Surrogate-model predictions

compound; case; method; remark; result
silicon; N atom occupying a Si site next to an extra, interstitial Cr atom; surrogate HSE06; shallow levels aren't counted; transition level for +1/0 relative to the VBM 0.23 eV
α-quartz SiO2; first-neighbour pair formed by Na substituting for Si and Al at a site normally held by Si; surrogate HSE06; shallow levels aren't counted; ε(-1/-2) above the valence band maximum 2.94 eV
monoclinic HfO2; 1NN complex of Lu occupying one Hf site with one N atom in an interstitial position; ML-estimated HSE06; shallow levels aren't counted; transition level above valence band (-1/-2) 2.87 eV
β-Ga2O3; N_i defect in the first coordination shell of substitutional Mo on the Ga site; ML-predicted HSE06; -; binding energy (positive if they attract) (Mo_Ga(+1) + N_i(+1) → Mo_Ga–N_i(+2)) 0.46 eV